Estimates, from a fitted model

For each compound: ML-estimated melting point T_m [K]; ML-estimated coefficient of thermal conductivity [W/m·K]; ML-estimated Debye θ [K]; ML-estimated bulk modulus B [gigapascals]; ML-estimated shear modulus [GPa]
RuRe<sub>2</sub>: 2852 51 447 345 190
Cs<sub>0.81</sub>Rb<sub>1.19</sub>: 322 24 47.9 2.27 0.8
monoclinic Ba<sub>0.4</sub>Sm<sub>0.6</sub>FeO<sub>3</sub> (P2/c, monoclinic): 1815 3.4 446 150 77
V5Pd3 (I4/mcm): 1674 20 355 191 64
K<sub>3</sub>LaI<sub>6</sub>: 825 0.58 116 11.2 5.3
Li<sub>15</sub>Nb<sub>2</sub>Pb<sub>6</sub>: 980 5.1 224 36.0 21
BaNa<sub>4</sub>GeSiSe<sub>7</sub>: 1036 0.57 204 26.4 13
Cs3FeBr5 (I4/mcm): 764 0.61 123 13.2 6.3
LuSi<sub>3</sub>: 1389 24 405 100 60
Si<sub>26</sub>Ru<sub>8</sub>In<sub>9</sub>: 1294 11 402 124 67
iron monoantimonide: 1295 5.6 315 84 57
YbRh: 1670 38 208 117 36
rhombohedral Rb<sub>8</sub>PbO<sub>6</sub> (R-3, rhombohedral): 993 1.0 198 34.2 14
CrSiAu: 1267 8 290 128 53
tetragonal ZnAlGaSe<sub>4</sub> (I-42m, tetragonal): 1411 2.9 270 48.5 27
Rb<sub>0.6</sub>Cs<sub>0.4</sub>Br: 895 1.0 135 14.2 7.0